Surrogate-model predictions.

## cubic LaBi(100)/tetragonal SnO₂(101) interface
ML-r2SCAN+rVV10 results
remark: this method failed a lab check
work of separation (WoS): 1.67 J m-2

## tetragonal HfO₂(100)/rhombohedral Bi₄Se₃(0001) interface
ML-r2SCAN+rVV10 results
remark: this method failed a lab check
work of separation (WoS): 0.54 J m-2

## cubic Pd₃Sn(110)/rhombohedral AlF₃(011̄2) interface
ML-r2SCAN+rVV10 results
remark: this method failed a lab check
work of separation (WoS): 0.37 J m-2

## trigonal TiTe₂(0001)/cubic Co₂MnSi(110) interface
ML-r2SCAN+rVV10 results
remark: this method failed a lab check
work of separation (WoS): 1.27 J m-2

## cubic Mg₂Si(110)/cubic Sr₃BiN(110) interface
ML-r2SCAN+rVV10 results
remark: this method failed a lab check
work of separation (WoS): 0.89 J m-2

## trigonal SnSe₂(0001)/monoclinic Cu₂GeSe₃(010) interface
ML-r2SCAN+rVV10 results
remark: this method failed a lab check
work of separation (WoS): 0.25 J m-2

## P63/mmc V2AlC(0001) on Fm-3m Rb2Se(111)
ML-r2SCAN+rVV10 results
remark: this method failed a lab check
work of separation (WoS): 0.60 J m-2

## trigonal CaMg₂As₂(0001)/monoclinic Nb₂Se(001) interface
ML-r2SCAN+rVV10 results
remark: this method failed a lab check
work of separation (WoS): 0.90 J m-2

## trigonal BaMg₂As₂(0001)/cubic Si(110) interface
ML-r2SCAN+rVV10 results
remark: this method failed a lab check
work of separation (WoS): 1.16 J m-2

## tetragonal MoSi₂(001)/cubic Cu(111) interface, fit 4
ML-r2SCAN+rVV10 results
remark: this method failed a lab check
work of separation (WoS): 3.22 J m-2

## I4/mmm In(101) on P63/mmc Tl(0001)
ML-r2SCAN+rVV10 results
remark: this method failed a lab check
work of separation (WoS): 0.93 J m-2

## tetragonal Ti₂N(111)/orthorhombic YBO₃(100) interface
ML-r2SCAN+rVV10 results
remark: this method failed a lab check
work of separation (WoS): 1.86 J m-2